A machine-learned model estimated all of the following values to approximate the stated functional; they are not calculations or measurements. Some random noise has been added.

Within ML-estimated HSE06, the binding energy (neutral pair relative to its separate neutral parts, positive if bound) for germanium containing N occupying one Ge site and the Cu_Ge substitutional defect as nearest neighbours comes to about 1.5 eV.
The interstitial binding energy (relative to the existing neutral cluster and a distant neutral interstitial, positive if bound) that ML-estimated HSE06 assigns to interstitial Cu attached to a vacant site bordered by one In in substitutional positions in Si is about 3.4 eV.
ML-estimated HSE06 predicts the binding energy (drop in energy from two distant neutral defects to one neutral pair) for a single Mn interstitial next to Bi occupying one Ge site in germanium to be -0.06 eV.
Based on ML-estimated HSE06, the pair stabilization energy (energy saved by combining two neutral defects into a neutral complex) for the nearest-neighbour pair of W occupying one Ge site and an interstitial Al atom in SiGe, ordered as zinc blende (the real alloy is random) is estimated at about 2.5 eV.
Checked the ML-estimated HSE06 complex binding energy (sum of the two neutral formation energies minus that of the neutral pair) for Fe substituting for Si and Ba substituting for Si side by side in silicon and got about 1.7 eV.
Going by ML-estimated HSE06, the interstitial detachment energy (cost of moving the added interstitial far from the cluster, all species neutral) for a single Zn interstitial trapped by the Se2V complex in germanium should be 3.74 eV.
Result for one Sr atom in place of a host Ge atom in the first coordination shell of Ag at an interstitial site in germanium, ML-estimated HSE06 level, neutral-pair binding energy (positive when the pair is more stable than its separate neutral parts): 1.9 eV.
In the case of a single Ge vacancy adjacent to Se on the Ge sublattice in SiGe, the pair binding energy (energy of the isolated neutral defects minus that of the neutral pair) from ML-estimated HSE06 is about 2.5 eV.
For one Na atom in an interstitial position held at a vacancy whose nearest neighbours include two P in Si (remark: all defects neutral), ML-estimated HSE06 gives the stepwise interstitial binding energy as about 2.3 eV.
Checked the ML-estimated HSE06 interstitial trapping energy (energy before capture minus energy after, neutral charge states throughout) for the complex formed when one Na atom in an interstitial position joins a vacancy with one Ga on neighbouring lattice sites in Ge and got 1.6 eV.
ML-estimated HSE06 | the first-neighbour pair formed by Pt at an interstitial site and Mo at an interstitial site in Ge | binding energy (neutral pair relative to its separate neutral parts, positive if bound) | about 1.13 eV
We report the ML-estimated HSE06 neutral-state binding energy for a vacancy left by a missing Ge atom in the first coordination shell of the In_Ge substitutional defect in SiGe, ordered as zinc blende (the real alloy is random) as about 1.4 eV.
The value we adopt for the ML-estimated HSE06 pair binding energy (neutral charge states, negative if unbound) of Zr at a site normally held by Si and O at an interstitial site side by side in silicon is about 0.98 eV.
Modelling the Zr_i defect trapped by the vacancy-dopant cluster S2V in germanium with ML-estimated HSE06, one finds that the interstitial detachment energy (cost of moving the added interstitial far from the cluster, all species neutral) is about 3.0 eV.
Applied to O occupying one Si site adjacent to the Ga-on-Si substitution in SiGe, ordered as zinc blende (the real alloy is random), ML-estimated HSE06 gives the binding energy (separated minus paired, all defects neutral) as 1.2 eV.
Method: ML-estimated HSE06; property: total neutral-cluster binding energy; structure: a vacant site bordered by two Ga in substitutional positions in Ge (Fd-3m); value: 0.97 eV.
